La₃Sb/a-SiO₂ interface by ML-r2SCAN meta-GGA (remark: a learned potential made the glass; this method failed a lab check) => effective gate work function φm,eff 3.1 eV